Estimates, from a fitted model

# ML-estimated band gap [eV]; ML-estimated incompressibility [gigapascals]; ML-estimated zero-frequency dielectric constant; ML-estimated electronic dielectric constant
Sr$_2$ScI$_5$Br$_2$: 3.2, 15.4, 7.5, 3.77
EuInO$_3$: 3.2, 167, 17, 4.43
Li2Ga2GeSe6: 2.6, 32.9, 9, 5.8
LuB$_{11.3}$O$_{0.7}$: 1.1, 195, 12, 8.1
RbPAuTe3 (C2/m): 1.1, 18.1, 12, 8.1
TlBi$_2$SbSe$_4$ (I-4, No. 82): 0.44, 38.5, 100, 18.9
K$_3$Sb$_{0.92}$As$_{0.08}$: 1.0, 13.8, 10, 6.0
CsZr$_{0.69}$W$_{1.31}$O$_6$ (Fd-3m, No. 227): 3.6, 76, 22, 3.77
La8B0.1Sb1.9S15: 2.2, 60, 21, 7.1
Nd$_4$Ti(SeS)$_4$: 0.70, 71, 26, 9.2
Ba$_2$Hf$_7$O$_{16}$: 5.2, 168, 18, 4.14
Na$_2$GeSeO$_6$: 4.3, 69, 8, 2.86
Sn$_{0.03}$Bi$_{1.97}$Te$_2$Se: 0.29, 39.0, 90, 27.1
Cs6Ti2CdSe4O16: 3.8, 37.3, 13, 3.37
Li$_{0.8}$Au$_{0.2}$MgP: 1.6, 54, 15, 7.6
ICl$_{0.96}$F$_{0.04}$: 1.9, 8.2, 5.2, 5.2
SrPS1.2Se0.8O9: 5.1, 41.9, 8, 2.76
EuHfS$_3$: 1.2, 73, 26, 8.0
La$_{0.2}$Y$_{0.8}$H$_3$: 2.4, 74, 19, 7.0
SrReF$_9$: 3.6, 25.1, 5.7, 2.30
CoGeSe: 0.43, 120, 35, 28.7
Zn0.03Cd1.97As2O7: 3.9, 95, 9, 3.33
Fe(NO3)2: 2.9, 27.1, 6.3, 3.04
In$_2$Bi$_3$Te$_7$I: 0.63, 30.1, 65, 18.4